77.3HfO2·14.1Ta2O5·8.6Nb2O5 glass | ML-r2SCAN with HSE06's shift (remark: a learned potential made the glass; this method failed a lab check) | estimated optical band gap Eg from the Tauc plot 4.50 eV
Rb4Bi2O5 (Cm) | ML-DFT (r2SCAN) | hole effective mass 9.0 m0
(110) strontium pyrophosphate surface (Fd-3m) | ML-DFT (r2SCAN) | surface energy σ 0.28 J m⁻²
P-6m2 GaSe(0001) on F-43m ScPtSb(110) | ML-r2SCAN+rVV10 with HSE06 band edges | valence band discontinuity ΔEv (positive if higher in GaSe) -1.62 eV